Formula; Symmetry; Theory; K/G
PrGdB6Te3; C2/c; ML-r²SCAN; 1.60
Y₃Mg₂Ni₂P₄; #164; ML-r²SCAN; 1.62
NbCoTe₃Se; #12; ML-r²SCAN; 1.71
La₃YZr₈; #160; ML-r²SCAN; 2.39
Mg₃PdSn; #63; ML-r²SCAN; 2.41
La₂TiTm₉; #1; ML-r²SCAN; 1.61
CuAg₃In; #2; ML-r²SCAN; 3.81
Sr₂CoRhO₆; #123; ML-r²SCAN+U; 1.80
Mg4ScSe5; I4/mmm; ML-r²SCAN; 1.59
V₄Mn₃Ni; #47; ML-r²SCAN; 1.30
LuYNiRh; #216; ML-r²SCAN; 2.96
La₃ScO₆; #36; ML-r²SCAN+U; 2.58
K4PdMn2S8; P-1; ML-r²SCAN+rVV10; 2.18
Y2Ta2Sn7W; P4/nmm; ML-r²SCAN; 1.88
Dy₄Ni₃Ge₁₀Ir₃; #26; ML-r²SCAN; 1.99
La₅Zn₂Si₆Pd₆; #204; ML-r²SCAN; 2.64
PrCuBi₂; #129; ML-r²SCAN+rVV10; 2.39
La₂Ir₄GaSi₃; #115; ML-r²SCAN; 2.94
La₄Mg₄Rh₄C; #227; ML-r²SCAN; 3.17
ZrMoAl4; Pmma; ML-r²SCAN; 1.65
HfCo₄P₁₂; #204; ML-r²SCAN; 1.49
Zn₄Si₃; #62; ML-r²SCAN; 1.84
ordered Mg₂.₅Zn₀.₅Au₂; #123; ML-r²SCAN; 2.69
Ba₂YZn₉; #166; ML-r²SCAN; 3.10
Sr₂RhGe; #160; ML-r²SCAN+rVV10; 3.18
Ba₂O₃F₁₀; #12; ML-r²SCAN+U; 2.78
BaPt₂As₂; #63; ML-r²SCAN; 2.79
Hf₃Sc₃MnMo₃Pd₄; #26; ML-r²SCAN; 2.58
AgLaW₂O₈; #13; ML-r²SCAN; 3.11
LaHo₃S₆; #11; ML-r²SCAN; 2.10
Ba3SrAg2Pt2; C2; ML-r²SCAN; 2.20
Ba₆Sr₃Cu₂AgTe₉; #123; ML-r²SCAN; 1.81